Surrogate-model predictions

{"compound": "zinc-blende InP", "space_group": "F-43m", "system": "N on P's site next to Sc on In's site", "method": "surrogate DFT-HSE06", "binding energy (positive if they attract) (between neutral defects) [eV]": 0.2}
{"compound": "baddeleyite-type HfO2", "system": "pair made of the oxygen vacancy and tellurium incorporated on the oxygen sublattice", "method": "ML-estimated DFT-HSE06", "remark": "shallow levels aren't counted", "transition level below conduction band (+1/0) [eV]": 1.38}
{"compound": "ZrO2", "space_group": "P21/c, no. 14", "system": "tungsten interstitial migration, monoclinic, charge state +1", "method": "estimated DFT-HSE06", "migration barrier [eV]": 2.9}
{"compound": "wurtzite ZnO", "space_group": "P63mc, no. 186", "system": "pair made of copper incorporated on the zinc sublattice and arsenic incorporated on the oxygen sublattice", "method": "ML-estimated DFT-HSE06", "remark": "shallow levels aren't counted", "transition level below conduction band (+3/+2) [eV]": 2.28}
{"compound": "ZrSiO4", "space_group": "I41/amd, no. 141", "system": "vanadium interstitial migration, zircon-type, charge state +2", "method": "estimated DFT-r2SCAN", "migration barrier [eV]": 0.79}
{"compound": "diamond cubic Si", "system": "pair made of a copper interstitial defect and a cobalt interstitial defect", "method": "estimated DFT-HSE06", "binding energy (positive if they attract) (Co_i(+1) + Cu_i(+1) → Co_i–Cu_i(+2)) [eV]": -0.18}
{"compound": "wurtzite BeO", "space_group": "P63mc", "system": "As on O's site next to Li on Be's site", "method": "ML-predicted DFT-HSE06", "binding energy (positive if they attract) (As_O(+1) + Li_Be(-1) → As_O–Li_Be(0)) [eV]": 1.2}
{"compound": "α-quartz GeO2", "space_group": "P3121", "system": "Zn on Ge's site next to Zr on Ge's site", "method": "surrogate DFT-HSE06", "remark": "shallow levels aren't counted", "transition level above valence band (-1/-2) [eV]": 2.73}
{"compound": "monoclinic Ga2O3", "system": "pair made of phosphorus incorporated on the oxygen sublattice and chlorine incorporated on the oxygen sublattice", "method": "ML-estimated DFT-HSE06", "binding energy (positive if they attract) (Fermi level at the conduction band's bottom) [eV]": 0.5}
{"compound": "alpha-quartz SiO2", "system": "pair made of sulfur incorporated on the oxygen sublattice and hafnium incorporated on the silicon sublattice", "method": "ML-predicted DFT-HSE06", "remark": "shallow levels aren't counted", "transition level above valence band (+4/+3) [eV]": 0.21}
{"compound": "ZnGaInO4", "space_group": "P2/m, no. 10", "system": "pair made of silicon incorporated on the gallium sublattice and cadmium incorporated on the gallium sublattice, ordered alloy", "method": "estimated DFT-HSE06", "remark": "shallow levels aren't counted", "transition level above valence band (+1/0) [eV]": 0.37}
{"compound": "TiN", "space_group": "Fm-3m, no. 225", "system": "titanium-vacancy-assisted migration of titanium-site bismuth, rock-salt", "method": "surrogate DFT-r2SCAN", "migration barrier [eV]": 4.17}
{"compound": "In2O3", "space_group": "Ia-3, no. 206", "system": "tungsten interstitial migration, bixbyite, charge state +3", "method": "ML-DFT-r2SCAN", "migration barrier [eV]": 1.77}
{"compound": "alpha-GaN", "system": "pair made of a beryllium interstitial defect and the gallium vacancy", "method": "estimated DFT-HSE06", "binding energy (positive if they attract) (between neutral defects) [eV]": 7.86}
{"compound": "β-Si3N4", "space_group": "P63/m, no. 176", "system": "pair made of oxygen incorporated on the nitrogen sublattice and niobium incorporated on the silicon sublattice", "method": "estimated DFT-HSE06", "binding energy (positive if they attract) (Fermi level at mid-gap) [eV]": 0.33}
{"compound": "zinc blende GaSb", "space_group": "F-43m, no. 216", "system": "pair made of tellurium incorporated on the antimony sublattice and boron incorporated on the gallium sublattice", "method": "ML-predicted DFT-HSE06", "binding energy (positive if they attract) (B_Ga(0) + Te_Sb(+1) → B_Ga–Te_Sb(+1)) [eV]": -0.14}
{"compound": "wurtzite AlN", "space_group": "P63mc", "system": "vacancy of Al next to interstitial Na", "method": "surrogate DFT-HSE06", "binding energy (positive if they attract) (between neutral defects) [eV]": 5.89}
{"compound": "zinc blende GaAs", "system": "pair made of a beryllium interstitial defect and potassium incorporated on the gallium sublattice", "method": "estimated DFT-HSE06", "binding energy (positive if they attract) (K_Ga(-1) + Be_i(+2) → K_Ga–Be_i(+1)) [eV]": 1.33}
{"compound": "Cu2O", "space_group": "Pn-3m, no. 224", "system": "pair made of a hydrogen interstitial defect and strontium incorporated on the copper sublattice", "method": "surrogate DFT-HSE06", "binding energy (positive if they attract) (between neutral defects) [eV]": 1.6}
{"compound": "alpha-CaF2", "system": "pair made of nitrogen incorporated on the fluorine sublattice and arsenic incorporated on the fluorine sublattice", "method": "ML-predicted DFT-HSE06", "binding energy (positive if they attract) (between neutral defects) [eV]": 3.71}
{"compound": "molybdenite (MoS2)", "space_group": "P63/mmc, no. 194", "system": "pair made of titanium incorporated on the molybdenum sublattice and silicon incorporated on the sulfur sublattice", "method": "surrogate DFT-HSE06", "binding energy (positive if they attract) (between neutral defects) [eV]": 0.62}
{"compound": "HfSiO4", "space_group": "I41/amd, no. 141", "system": "pair made of a silicon antisite on the hafnium site and carbon incorporated on the oxygen sublattice", "method": "surrogate DFT-HSE06", "binding energy (positive if they attract) (C_O(-2) + Si_Hf(-1) → C_O–Si_Hf(-3)) [eV]": 0.43}
{"compound": "diamond-cubic Ge", "space_group": "Fd-3m, no. 227", "system": "pair made of a sodium interstitial defect and an iron substitutional", "method": "ML-estimated DFT-HSE06", "binding energy (positive if they attract) (Fe_Ge(0) + Na_i(+1) → Fe_Ge–Na_i(+1)) [eV]": 0.2}
{"compound": "GaP", "space_group": "F-43m, no. 216", "system": "gallium-vacancy-assisted migration of gallium-site tungsten, zinc-blende, charge state 0", "method": "ML-predicted DFT-HSE06", "migration barrier [eV]": 2.5}